{"compound": "amorphous Se86Al14", "method": "ML-DFT-HSE06", "remark": "a learned potential made the glass", "estimated band gap Eg excluding band-tail states [eV]": 2.05}
{"compound": "amorphous S91Ge9", "method": "ML-r2SCAN+D3", "remark": "a learned potential made the glass", "estimated band gap Eg excluding band-tail states [eV]": 2.50}
{"compound": "amorphous Si63Y37 oxynitride with 30% N", "method": "ML-DFT-r2SCAN", "remark": "a learned potential made the glass", "estimated gap with tail states [eV]": 3.64}
{"compound": "amorphous Ga0.63Y0.21Mg0.16O0.77N0.43", "method": "ML-DFT-HSE06", "remark": "a learned potential made the glass", "estimated gap with tail states [eV]": 3.31}
{"compound": "amorphous S76Ga15Sb5As4", "method": "ML-DFT-HSE06", "remark": "a learned potential made the glass", "estimated band gap Eg excluding band-tail states [eV]": 2.11}
{"compound": "amorphous Y2O3-MgO-Ta2O5-SiO2 (molar ratio 29:51:9:11)", "method": "ML-DFT-r2SCAN", "remark": "a learned potential made the glass", "estimated gap with tail states [eV]": 4.07}
{"compound": "amorphous Te42Al33N25 oxide", "method": "ML-DFT-r2SCAN", "remark": "a learned potential made the glass", "estimated gap with tail states [eV]": 2.57}
{"compound": "amorphous Se45As27Te19Ge9", "method": "ML-r2SCAN+D3", "remark": "a learned potential made the glass", "estimated band gap Eg excluding band-tail states [eV]": 1.46}
{"compound": "amorphous Te55Y41Ti4 oxynitride with 37% N", "method": "ML-DFT-r2SCAN", "remark": "a learned potential made the glass", "estimated gap with tail states [eV]": 2.08}
{"compound": "amorphous As39Se35Ge19Te7", "method": "ML-DFT-HSE06", "remark": "a learned potential made the glass", "estimated band gap Eg excluding band-tail states [eV]": 1.83}
{"compound": "amorphous Ge29Si16Se55", "method": "ML-r2SCAN+D3", "remark": "a learned potential made the glass", "estimated band gap Eg excluding band-tail states [eV]": 1.75}
{"compound": "amorphous Se56Te31Si13", "method": "ML-DFT-HSE06", "remark": "a learned potential made the glass", "estimated band gap Eg excluding band-tail states [eV]": 1.80}
{"compound": "amorphous Al65Si19Sr16 oxide", "method": "ML-DFT-r2SCAN", "remark": "a learned potential made the glass", "estimated gap with tail states [eV]": 4.20}
{"compound": "amorphous S37Te36Ga27", "method": "ML-DFT-HSE06", "remark": "a learned potential made the glass", "estimated band gap Eg excluding band-tail states [eV]": 1.65}
{"compound": "amorphous Al0.34La0.34Si0.32O1.47N0.13", "method": "ML-DFT-HSE06", "remark": "a learned potential made the glass", "estimated gap with tail states [eV]": 4.81}
{"compound": "amorphous Si56Mn44 oxynitride with 13% N", "method": "ML-DFT-HSE06", "remark": "a learned potential made the glass", "estimated gap with tail states [eV]": 3.72}